Estimated by a model fitted to DFT

Formula  Functional  Remark  Result
rhombohedral Ni3S2(10-11) deposited on c-BN(100)  ML-predicted r2SCAN+rVV10  this method failed a lab check: work of separation  work per unit area to separate the interface into two free surfaces 1.3 J/m²
fcc Al(100) deposited on cubic MgAg(111)  ML-predicted r2SCAN+rVV10  -  work per unit area to separate the interface into two free surfaces 1.9 J/m²
cubic RuAl(100) deposited on orthorhombic YF3(010)  ML-predicted r2SCAN+rVV10  this method failed a lab check: work of separation  work per unit area to separate the interface into two free surfaces 0.7 J/m²
cubic ZrB12(100) deposited on cubic NaBr(100)  ML-predicted r2SCAN+rVV10  this method failed a lab check: work of separation  work per unit area to separate the interface into two free surfaces 0.4 J/m²
NiAl(110) coating on MoN(10−10) (δ-MoN structure)  ML-predicted r2SCAN+rVV10  this method has passed no lab check, and failed one on pairs that react  reversible work per unit area to separate the interface into two free surfaces 2.2 J/m²
P63/mcm Y5Ge3(10-10) on I4/mmm Mn2Au(103)  ML-predicted r2SCAN+rVV10  -  work per unit area to separate the interface into two free surfaces 2.4 J/m²
monoclinic MoO2(10-1) deposited on D0a TaNi3(001)  ML-predicted r2SCAN+rVV10  -  work per unit area to separate the interface into two free surfaces 2.2 J/m²
hexagonal MgB2(10-11) deposited on orthorhombic BaPd(010)  ML-predicted r2SCAN+rVV10  -  work per unit area to separate the interface into two free surfaces 1.2 J/m²
Pt(111) coating on MoSi2(110) (molybdenum disilicide structure)  ML-predicted r2SCAN+rVV10  this method has passed no lab check, and failed one on pairs that react  reversible work per unit area to separate the interface into two free surfaces 4.2 J/m²
cubic LaMg2(111) deposited on bcc Cr(111)  ML-predicted r2SCAN+rVV10  -  work per unit area to separate the interface into two free surfaces 2.3 J/m²
I4/mcm Ta2B(211) on P21212 As2SO6(001)  ML-predicted r2SCAN+rVV10  this method failed a lab check: work of separation  work per unit area to separate the interface into two free surfaces 1.8 J/m²
monoclinic Ta6S(001) deposited on chalcopyrite-type CuPN2(110)  ML-predicted r2SCAN+rVV10  this method failed a lab check: work of separation  work per unit area to separate the interface into two free surfaces 4.3 J/m²